Properties predicted by machine learning (not simulated directly)

crystal, space group, case, theory, remark, result
"I-42d AgGaTe2(110) on Fd-3m Ge(100), fit 4", -, -, ML-r2SCAN+rVV10, this method failed a lab check, work of separation (WoS) 1.06 J/m2
Ir3Pd, I4/mmm, -, ML-GGA-PBEsol, -, room-temperature resistivity 10.8 μΩ-cm
amorphous lanthanum aluminum silicon oxide (La0.45Al0.36Si0.19O1.595), -, -, ML-HSE06, a learned potential made the glass, predicted bandgap with tail states 5.40 eV
LaPd6Ga4(20-21) surface, P-6m2, -, ML-RPBE, -, RPBE-calculated adsorption energy E_ads for CO -1.11 eV
Ag(001) bonded to K-terminated cubic perovskite-structured KMgF3(001), -, -, ML-r2SCAN+rVV10, this method failed a lab check, interfacial cleavage energy 0.30 J/m2
NaPtPS4, I4/mcm, -, ML-r²SCAN, -, predicted band gap 1.67 eV
Ca5CdS6, C2/m, N on S's site, ML-r2SCAN with HSE06 band edges, further charges may be stable, donor level (+/0) above E_v 0.70 eV
Ag2ZnGeSe2S2, Fmm2, -, ML-r2SCAN+rVV10, -, effective mass of electrons 0.130 m_0
CaSb2O4, P21/m, temperature: 300, ML-r²SCAN, -, r2SCAN-BTE orientationally averaged lattice thermal conductivity at 300 K in the isotopically pure limit 3.07 W/m·K
"interface of GaAs0.375Sb0.625 with Zn0.4375Cd0.3125Mg0.25S0.125Se0.875, (001) orientation, at the in-plane lattice constant of InP", -, -, ML-HSE06 + spin-orbit coupling, this method failed a lab check, CBO (Zn0.4375Cd0.3125Mg0.25S0.125Se0.875 − GaAs0.375Sb0.625) -0.10 eV
amorphous hafnium yttrium oxide (Hf0.65Y0.35O1.825), -, -, ML-r2SCAN+rVV10, a learned potential made the glass, volumetric mass density 8.05 g/cc
PdBiAs2, I-42d, "As/Bi site exchange, charge: 0", ML-r2SCAN+rVV10, -, swap energy ΔE_swap for two nearby atoms 0.25 eV
amorphous zirconium lanthanum scandium oxide (Zr0.62La0.21Sc0.17O1.81), -, -, ML-r²SCAN, a learned potential made the glass, static dielectric constant 23.8
In0.125Ga0.875As/AlP0.9375Sb0.0625 on GaAs0.875Sb0.125(001), -, -, ML-HSE06 + spin-orbit coupling, this method failed a lab check, VBO (In0.125Ga0.875As − AlP0.9375Sb0.0625) 0.61 eV
CsBiTe2, R-3c, -, ML-r2SCAN+rVV10, -, effective mass (holes) 1.21 m_0
Bi2GeTe2(0001) surface, P63/mmc, -, ML-RPBE, -, E_ad of O using RPBE 1.88 eV
"SiO2/HfO2 (amorphous, dipole layer: Pm oxide)", -, -, ML-r²SCAN, a learned potential made the glass; this method failed a lab check; the HfO2 is largely crystalline, V_th shift -0.546 V
AlN(000-1) contacted by ZrAs, -, -, ML-r²SCAN, -, areal energy density of the interface 2.08 J/m2
WB2(0001)/BiOF(001) contact, -, -, ML-r2SCAN+rVV10 with HSE06 band edges, this method failed a lab check, electron Schottky barrier 0.73 eV
Ga-doped Ir at 650 K, -, -, ML-r²SCAN, -, ΔG_seg (bulk → GB) -0.42 eV
Li4SnC4, P-3m1, -, "ML-r2SCAN, quasi-harmonic to first order", -, mean linear thermal expansion coefficient at 300 K from r2SCAN 21.1 ppm/K
AlGaN2(010) [wurtzite (10-10)] covered by Ni2B(101), -, -, ML-r2SCAN+rVV10, this method failed a lab check, work of separation (WoS) 2.66 J/m2
NbNi3 on O-terminated diamond(001), -, -, ML-r²SCAN, -, areal energy density of the interface -2.14 J/m2
"amorphous Nb-Se-Ge (33 at.% Se and 9 at.% Ge, balance Nb)", -, -, ML-r2SCAN with HSE06's shift, a learned potential made the glass; this method failed a lab check, predicted E_g (Tauc) 2.47 eV